Rough figures, taken from calculations and perturbed at random

approximate hybrid DFT (HSE06) predicts that a Nb atom occupying a Hf lattice site adjacent to a Zr atom occupying a Hf lattice site in m-hafnium dioxide has a complex binding energy for (Nb_Hf-Zr_Hf)⁻¹ from Nb_Hf⁻¹ + Zr_Hf⁰ (positive if bound) of -0.01 eV.